These calculated values have been blurred a little, so none is exact

| Compound | Space group | System | Method | Remark | Result |
|---|---|---|---|---|---|
| tetragonal SrTiO3 | - | Mg on Ti's site | approximate HSE06 | sensitive to the host's soft mode; the perfect host can distort, which the reference lacks; the host may rearrange around Mg_Ti(0) | transition level above valence band (0/-2) 1.31 eV |
| wurtzite ZnO | - | Ag_Zn-N_O pair | approximate HSE06 | - | (+2/0) level measured from the valence band maximum 1.02 eV |
| 4H-SiC | - | complex of B at a Si site and C in place of one Si atom | approximate HSE06 | - | ε(+1/0) − E_V 0.64 eV |
| hexagonal La2O3 | - | N substituting for O adjacent to the Y_La substitutional defect | approximate HSE06 | the host may rearrange around N_O–Y_La(+4); the host may rearrange around N_O–Y_La(+3) | thermodynamic +4/+3 level above the valence band 1.98 eV |
| monoclinic ZrO2 | P21/c | Ti at a Zr site beside substitutional Ca on the Zr sublattice | approximate HSE06 | the host may rearrange around Ca_Zr–Ti_Zr(+1); a lower state of Ca_Zr–Ti_Zr(+1) may be missing; the host may rearrange around Ca_Zr–Ti_Zr(0) | +1/0 level, VBM-referenced 0.68 eV |
| HfSiO4 | I41/amd | B substituting for Si next to Si at a Hf site | approximate HSE06 | - | 0/-1 ionization level above the VBM 1.07 eV |
| ferroelectric orthorhombic HfO2 | - | C on O's site next to Sr on Hf's site | approximate HSE06 | - | (-2/-3) level measured from the valence band maximum 3.5 eV |
| wurtzite AlN | - | Zn on Al's site | approximate HSE06 | - | transition level above valence band (0/-1) 0.81 eV |
| bixbyite In2O3 | Ia-3 | C on O's site next to Sn on In's site | approximate HSE06 | C_O–Sn_In(+7) has rearranged away from the named sites; C_O–Sn_In(+7) may not be converged; C_O–Sn_In(+5) may not be converged | +7/+5 ionization level above the VBM 0.83 eV |
| α-Al2O3 | - | Y substituting for Al as a nearest neighbour of substitutional C on the Al site | approximate HSE06 | C_Al–Y_Al(-4) has rearranged away from the named sites; the host may rearrange around C_Al–Y_Al(-4); C_Al–Y_Al(-5) can rearrange into a lower defect; C_Al–Y_Al(-5) has rearranged away from the named sites; the host may rearrange around C_Al–Y_Al(-5); C_Al–Y_Al(-5) may not be converged | -4/-5 level relative to the VBM 6.38 eV |
| alpha-GaN | - | Be-on-Ga substitution in the first coordination shell of the As_N substitutional defect | approximate HSE06 | As_N–Be_Ga can rearrange into a lower defect | ε(+1/0) above the valence band maximum 0.66 eV |
| cubic Y2O3 | Ia-3 | Ge on Y's site next to interstitial O | approximate HSE06 | - | +2/+1 level, VBM-referenced 0.69 eV |
| bulk hexagonal BN | - | Be_B substitution paired with a vacancy on the N site | approximate HSE06 | - | thermodynamic 0/-1 level above the valence band 4.21 eV |
| HfZrO4 | Pc | La at a Hf site next to a Ta_Hf substitution, an ordered alloy | approximate HSE06 | some electrons of La_Hf–Ta_Hf(-3) may be the host's own; some electrons of La_Hf–Ta_Hf(-4) may be the host's own | thermodynamic -3/-4 level above the valence band 5.4 eV |
| 2H-WSe2 | - | vacancy left by a missing Se atom as a nearest neighbour of Re substituting for W | approximate HSE06 | - | thermodynamic charge transition level (0/-1) from the valence band 1.77 eV |
| diamond cubic Si | Fd-3m | gold in place of one silicon atom | approximate HSE06 | at or just beyond a band edge in HSE06 | -1/-2 ionization level above the VBM 1.81 eV |
| quartz-type GeO2 | - | P on Ge's site next to a vacancy of Ge | approximate HSE06 | the host may rearrange around P_Ge–v_Ge(+1); the host may rearrange around P_Ge–v_Ge(0); P_Ge–v_Ge can rearrange into a lower defect | +1/0 charge-state transition energy above the VBM 2.78 eV |